Surrogate-model predictions

[estimated r2SCAN+rVV10] tetragonal InGaP2(100) [zincblende (110)] deposited on orthorhombic CaZrO3(001): work of separation = 1.27 J/m²
[estimated r2SCAN+rVV10] cubic PtIn2(110) deposited on monoclinic V2O5(001) (remark: this method failed a lab check: work of separation): work of separation = 1.1 J/m²